Estimated by a model fitted to DFT

film of Ta2B(211) [I4/mcm] on TiRe(110) [Pm-3m]; surrogate r²SCAN+rVV10; work of separation 5.4 J/m2